This document contains no calculations or measurements, only machine-learned estimates of what each named method would give. Some random noise has been added.

Within estimated HSE06, the pairing energy (isolated neutral defects minus neutral pair, positive if bound) for SiGe, ordered as zinc blende (the real alloy is random) with Sn at a site normally held by Ge sitting right next to one As atom in place of a host Si atom comes to about 0.4 eV.
Within estimated HSE06, the incremental binding energy (separate cluster and interstitial minus the combined complex, all neutral) for the H interstitial added to a vacancy decorated with four Al on adjacent substitutional sites in Si comes to 2.20 eV.
For the defect-pair binding energy (all species neutral, positive for attraction) for a complex of substitutional C on the Si site and an extra Zr atom between lattice sites at nearest-neighbour separation in Si, the estimated HSE06 value is 0.09 eV.
This section concerns the first-neighbour pair formed by Zr at an interstitial site and the O interstitial in Ge (Fd-3m), whose pair stabilization energy (energy saved by combining two neutral defects into a neutral complex) in estimated HSE06 is 0.42 eV.
In the estimated HSE06 description of the B_i defect attached to a vacant site bordered by three Bi in substitutional positions in silicon (remark: all defects neutral), the binding energy of the added interstitial is 3.66 eV.
Note that the estimated HSE06 pair binding energy (neutral charge states, negative if unbound) for SiGe (F-43m) containing Mg substituting for Si and Nb substituting for Si as nearest neighbours is 0.9 eV.
For a system consisting of one Cu atom in an interstitial position paired with one Al atom in place of a host Si atom at nearest-neighbour distance in silicon (remark: all defects neutral), the estimated HSE06 defect-defect binding energy is 1.56 eV.
If estimated HSE06 is used for the Pd interstitial bound to a vacancy whose nearest neighbours include four Te in silicon, the resulting incremental binding energy (separate cluster and interstitial minus the combined complex, all neutral) is 0.2 eV.
Estimated HSE06 | the first-neighbour pair formed by Ga at a site normally held by Si and O at a site normally held by Si in SiGe, ordered as zinc blende (the real alloy is random) (remark: all defects neutral) | pair binding energy | 0.7 eV
[estimated HSE06] The incremental binding energy (separate cluster and interstitial minus the combined complex, all neutral) for a single O interstitial trapped by the vacancy-centred Sn2V cluster in germanium is 1.4 eV.
If you need the neutral-state binding energy for one Sb atom in place of a host Ge atom immediately neighbouring Ba occupying one Ge site in SiGe, ordered as zinc blende (the real alloy is random), estimated HSE06 gives 1.1 eV.
